SrBiZnVO6 (Pnma), (001) surface by an ML model of the study of adsorption in HSE06+D4 (starting from r²SCAN's structures) → HSE06-D4 E_ad of Cl 0.7 eV